Approximate values from a learned model for real and hypothetical materials (not calculations)

With an ML model of a dielectric-dependent hybrid with spin–orbit coupling, we obtain for β-AlGaO3/β-Al1.5Ga0.5O3 on β-Al1.5In0.5O3(010) (remark: this method failed a lab check) a hole barrier from the first layer into the second of 0.1 eV.

With ML-PBEsol, we obtain for HfSn4Al4 [P-421m] a bulk modulus of 63 GPa.